Estimated by a model fitted to DFT

P-3m1 CaMg2As2(10-11) on P-3m1 BaMg2Sb2(0001); ML-r2SCAN+rVV10; work of separation W_sep 0.89 J/m^2
Ca2AsI(10-14) with a ThGe(100) overlayer; ML-r2SCAN+rVV10 (remark: this method failed a lab check: work of separation); work of separation W_sep 1.31 J/m^2
CoSi(110) with a MgAu(110) overlayer; ML-r2SCAN+rVV10; work of separation W_sep 2.37 J/m^2
NaTmS2(10-14) with a SrAg5(10-10) overlayer; ML-r2SCAN+rVV10 (remark: this method failed a lab check: work of separation); work of separation W_sep 1.14 J/m^2